Al₆Sb₁₂Se₈₂ glass was studied in ML-hybrid DFT (HSE06) (remark: a learned potential made the glass), where its predicted gap without tail states equals 1.76 eV.
Sr3Ce3CrN8 (space group P-43m) was studied in ML-DFT (r2SCAN), where its mean electron effective mass equals 14.9 electron masses.